# Values estimated by a neural network for possibly hypothetical materials (not calculations)

Crystal  Space group  Method  Effective mass of electrons [m₀]
tetragonal EuCu2SiS4  I-42m  ML-DFT-r2SCAN  0.5
Cs5F4Cl  Immm  ML-r²SCAN+rVV10  0.5
KMg6AlGe3O13(OH)F  P-1  ML-DFT-r2SCAN  0.5
AgCaF3  R3c  ML-DFT-r2SCAN  0.6
monoclinic CsRbCaCl4  P21  ML-r²SCAN+rVV10  0.5
monoclinic EuCl2  P21/c  ML-r²SCAN+rVV10  0.7
trigonal CsGeAuCl6  P312  ML-r²SCAN+U+rVV10  1.2
monoclinic Ca3ZnO4  Cm  ML-DFT-r2SCAN  0.4
monoclinic Na5MoO5  C2/m  ML-r²SCAN+U  3
monoclinic K2Rb4H3Br3O3  C2/m  ML-r²SCAN+rVV10  0.4
triclinic YBiHgO4  P-1  ML-HSE06 with spin-orbit coupling where it matters, over all directions  0.9
triclinic NaAlSn2F8  P-1  ML-r²SCAN+rVV10  1.0
monoclinic ordered Rb0.5K0.5MnI3  C2/c  ML-r²SCAN+U+rVV10  3
tetragonal C2H6O6Zn  I4/mmm  ML-r²SCAN+rVV10  3
trigonal K3Bi2Cl9  P-3m1  ML-r²SCAN+rVV10  0.7
C10H7ClO  Pna21  ML-r²SCAN+rVV10  5
triclinic Rb2TiSn2I2O14  P-1  ML-DFT-r2SCAN  0.7
tetragonal Rb3OBr  P4mm  ML-DFT-r2SCAN  0.4
trigonal CsAlW2O8  P-3m1  ML-r²SCAN+rVV10  5
Zr14BeNb7N21O15  Cmmm  ML-DFT-r2SCAN  0.7
tetragonal K4CdTa5O15Br  P4  ML-DFT-r2SCAN  0.7
trigonal BaB12H12  P31c  ML-DFT-r2SCAN  1.0
monoclinic MgAuO2  C2/m  ML-DFT-r2SCAN  0.6
Be10NbW2N11  Cc  ML-HSE06 with spin-orbit coupling where it matters, over all directions  1.0